ML-hybrid DFT (HSE06) predicts that amorphous Au45Ga37Ta18 oxide (remark: a learned potential made the glass) has a predicted gap with tail states of 3.6 eV.
ML-DFT (r2SCAN) gives amorphous Si80Al12Sc8 oxynitride with 9% N (remark: a learned potential made the glass) a predicted gap with tail states of 3.8 eV.
ML-r2SCAN+D3 predicts that amorphous Si63S37 (remark: a learned potential made the glass) has a predicted energy gap excluding band tails of 1.9 eV.
ML-r2SCAN+D3 gives amorphous Si24Sb6Te70 (remark: a learned potential made the glass) a predicted energy gap excluding band tails of 1.3 eV.
ML-hybrid DFT (HSE06) predicts that a-Si0.55Ta0.38Al0.07O1.08N0.72 (remark: a learned potential made the glass) has a predicted gap with tail states of 3.3 eV.
ML-DFT (r2SCAN) predicts that amorphous Si68Mg32 oxide (remark: a learned potential made the glass) has a predicted gap with tail states of 4.4 eV.
ML-r2SCAN+D3 gives a-As16Te63Se21 (at.%) (remark: a learned potential made the glass) a predicted energy gap excluding band tails of 1.0 eV.
ML-r2SCAN+D3 predicts that a-Ge43Te16Se41 (at.%) (remark: a learned potential made the glass) has a predicted energy gap excluding band tails of 1.3 eV.
ML-hybrid DFT (HSE06) predicts that a-Ge35As20S45 (at.%) (remark: a learned potential made the glass) has a predicted energy gap excluding band tails of 2.1 eV.
ML-DFT (r2SCAN) gives a-Ta2O5–SrO–SiO2 (37.9 mol% Ta2O5, 37.2 mol% SrO, 24.8 mol% SiO2) (remark: a learned potential made the glass) a predicted gap with tail states of 3.9 eV.
ML-DFT (r2SCAN) gives a-La0.45Si0.4Al0.15O1.15N0.36 (remark: a learned potential made the glass) a predicted gap with tail states of 3.3 eV.
ML-DFT (r2SCAN) predicts that amorphous Si83Y9Ti8 oxynitride with 22% N (remark: a learned potential made the glass) has a predicted gap with tail states of 2.4 eV.
ML-hybrid DFT (HSE06) gives amorphous Se78Mg22 oxide (remark: a learned potential made the glass) a predicted gap with tail states of 4.4 eV.
ML-hybrid DFT (HSE06) predicts that a-SiO2–Y2O3–La2O3 (88.3 mol% SiO2, 9.5 mol% Y2O3, 2.2 mol% La2O3) (remark: a learned potential made the glass) has a predicted gap with tail states of 5.9 eV.
ML-hybrid DFT (HSE06) gives amorphous Sb64Al36 oxynitride with 13% N (remark: a learned potential made the glass) a predicted gap with tail states of 3.2 eV.
ML-hybrid DFT (HSE06) gives a-Ge29As9Sb19S43 (at.%) (remark: a learned potential made the glass) a predicted energy gap excluding band tails of 1.8 eV.